Estimates, from a fitted model

# ML-estimated atomic volume [Å³]
R-3 SrPH3C2O3 is 12.13
Se4Te is 27.8
Pr2As3Os17 is 15.54
AlCaFS4Si is 19.35
B3Ba3InO9 is 13.73
TlNiF3 is 13.78
PRbS3 is 27.3
P2Rb2Se6Te is 31.2
AlCsSe4Zn2 is 28.3
Br2C4Na2O4Pt is 19.34
PtC2O4B3H8Cl2 is 11.74
HNa5NiO4 is 13.14
Fe4Ag13Se4O12 is 15.42
R32 Bi4ErO12Y3 is 15.54
BaKP is 33.9
H6N2NaO3PSe is 11.22
KLi2Sb is 25.6
Pnma GdMn0.9Co0.1O3 is 11.67
HO3Sm5 is 18.29
AsBFeNa3P2 is 20.5
SrP2Ir2 is 18.57
C6Cl4O1.25S0.75 is 17.50
NaPO2F2 is 13.76
Br3Cs2FeO2Sr2 is 27.8